formula	theory	remark	ΔE_form [eV/atom]
glassy (In2O3)0.351(WO3)0.405(ZnO)0.243	ML-r²SCAN+rVV10	a learned potential made the glass	-1.95
glassy Al0.67Hf0.17Si0.16O0.666N0.666	ML-r²SCAN+rVV10	a learned potential made the glass	-2.26
glassy Al27Si31Te42 (at.%)	ML-r²SCAN+rVV10	a learned potential made the glass	-0.13
amorphous Si85B8Y7 oxynitride with 64% N	ML-r²SCAN+rVV10	a learned potential made the glass	-1.71
melt-quenched amorphous Fe87B10P3 (at.%)	ML-DFT-r2SCAN	a learned potential made the glass	0.05
glassy (Al2O3)0.537(BaO)0.347(Ta2O5)0.116	ML-r²SCAN+rVV10	a learned potential made the glass	-3.24
glassy (GeO2)0.439(Ga2O3)0.156(SnO2)0.208(ZnO)0.197	ML-r²SCAN+rVV10	a learned potential made the glass	-1.77
melt-quenched amorphous Ni57W28Sn15 (at.%)	ML-DFT-r2SCAN	a learned potential made the glass	0.17